Rough figures, taken from calculations and perturbed at random.

The value we adopt for the approximate HSE06 ε(+5/+3) − Ev of the complex formed by magnesium at the aluminum position and carbon at the oxygen position (Mg_{Al}–C_{O}) in corundum (Al2O3) (remark: C_O–Mg_Al(+5) may not be converged; the host may rearrange around C_O–Mg_Al(+3)) is about 1.67 eV.
The table lists the approximate r²SCAN solute partitioning energy from silicon into Si0.75Ge0.25 for Be in place of Ge or Si at the interface of Si0.75Ge0.25 on Si(001) (1.69×10¹⁴ per cm²) (remark: the alloy is an ordered stand-in) as about -0.43 eV.
For interstitial sodium at the interface of germanium grown on (111)-oriented silicon (1.95×10¹⁴ per cm²), the approximate r²SCAN E_seg (from bulk Ge) is about -0.07 eV.
In the approximate r²SCAN description of substitutional Se on the P site at the In0.5Al0.5P/In0.5Ga0.5P(001) interface (1.55×10¹⁴ per cm²), the dopant energy on the P lattice site in the second In0.5Al0.5P atomic layer from the interface, relative to the primary interface site is 0.1 eV.
Approximate r²SCAN predicts the E_seg (from bulk Si) for substitutional Tl on Ge or Si sites at the Si0.5Ge0.5/Si(110) interface (1.19×10¹⁴ per cm²) (remark: the alloy is an ordered stand-in) to be about -0.2 eV.
The entry for the complex formed by an yttrium monovacancy and nitrogen at the oxygen position (V_{Y}–N_{O}) in cubic Y2O3 records the approximate r²SCAN ε(0/-3) − Ev as about 2.18 eV.
Based on approximate HSE06, the energy of partitioning from GaAs into AlAs for substitutional Sb on the As site at the AlAs/GaAs(001) interface (1.56×10¹⁴ per cm²) is estimated at 0.33 eV.
As for Al on Si's site next to interstitial Cu in alpha-quartz SiO2 (P3221), the binding energy ((Al_{Si}–Cu_{i})× formed from Al_{Si}′ + Cu_{i}•, isolated defects minus complex) with approximate r²SCAN comes out at 1.2 eV.
Approximate r²SCAN | Bi in place of As at the interface of Al0.5Ga0.5As on GaAs(001) (1.56×10¹⁴ per cm²) | energy of partitioning from GaAs into Al0.5Ga0.5As | 0.16 eV
